Pd3Pt4Zn2 [No. 12]
functional: ML-r2SCAN meta-GGA
least unscreened plasma energy over polarisations: 3.51 eV

Ca2Au3Zn4 [No. 62]
functional: ML-r2SCAN meta-GGA
least unscreened plasma energy over polarisations: 3.65 eV

Ni2Ag5Au4 [No. 10]
functional: ML-r2SCAN meta-GGA
least unscreened plasma energy over polarisations: 4.51 eV

ZrCo2Zn2 [No. 12]
functional: ML-r2SCAN meta-GGA
least unscreened plasma energy over polarisations: 2.32 eV

Fe2Pt3Au [No. 164]
functional: ML-r2SCAN meta-GGA
least unscreened plasma energy over polarisations: 4.62 eV

MoMnGaC [No. 187]
functional: ML-r2SCAN meta-GGA
least unscreened plasma energy over polarisations: 1.94 eV

Sc2CaAg6 [No. 12]
functional: ML-r2SCAN meta-GGA
least unscreened plasma energy over polarisations: 3.23 eV

VGeRh2 [No. 139]
functional: ML-r2SCAN meta-GGA
least unscreened plasma energy over polarisations: 2.79 eV

LaCd2 [No. 194]
functional: ML-r2SCAN meta-GGA
least unscreened plasma energy over polarisations: 2.74 eV

Li4YGe2 [No. 136]
functional: ML-r2SCAN meta-GGA
least unscreened plasma energy over polarisations: 2.12 eV

In21Ga7Fe3Co19 [No. 6]
functional: ML-r2SCAN meta-GGA
least unscreened plasma energy over polarisations: 1.67 eV

MgCr4Se8 [No. 166]
functional: ML-r2SCAN meta-GGA
least unscreened plasma energy over polarisations: 1.46 eV

NbTeSe [No. 11]
functional: ML-r2SCAN+rVV10
least unscreened plasma energy over polarisations: 1.54 eV

Hf2Ca2Ru [No. 139]
functional: ML-r2SCAN meta-GGA
least unscreened plasma energy over polarisations: 2.04 eV

Ti2FePt [No. 123]
functional: ML-r2SCAN meta-GGA
least unscreened plasma energy over polarisations: 3.88 eV

ZrScPt2 [P4/mmm]
functional: ML-r2SCAN meta-GGA
least unscreened plasma energy over polarisations: 6.09 eV